In place of calculations or measurements, all entries below give a machine-learned model's estimate of what the named method would yield. Some random noise has been added.

In ML-HSE06, the pair binding energy (energy of the isolated neutral defects minus that of the neutral pair) associated with Y substituting for Ge with the S interstitial as its nearest neighbour in SiGe, ordered as zinc blende (the real alloy is random) is 2.38 eV.
Method: ML-HSE06; property: pair binding energy (energy of the isolated neutral defects minus that of the neutral pair); structure: a vacancy left by a missing Mo atom and the Ca_Mo substitutional defect on neighbouring sites in monolayer MoS2; value: about 0.9 eV.
When the interface between Au(111) and MnP-type NiGe(011) containing 7.5e14 S atoms per square centimetre (remark: not checked against measurements) is treated with ML-r2SCAN, the relaxed work of adhesion is 0.4 J/m2.
At the ML-r2SCAN+rVV10 level, the film-substrate work of separation (including relaxation, with the impurity remaining on the surface where it is more stable) for Y(0001) on β-YF3-type YF3(010) with S at an areal density of 10.8 nm^-2 where the two meet (remark: this method failed a lab check: a work of adhesion's change between two substrates) is 0.6 J/m².
The value we adopt for the ML-HSE06 interstitial trapping energy (energy before capture minus energy after, neutral charge states throughout) of an extra Mn atom between lattice sites held at a vacant site bordered by two Mg in substitutional positions in silicon is 2.6 eV.
When CuAu(101) on tugarinovite-type MoO2(-101) with 6.5e14 C atoms per square centimetre between them (remark: not checked against measurements) is treated with ML-r2SCAN, the relaxed work of separation (impurity left on the energetically preferred surface) is 0.5 J/m2.
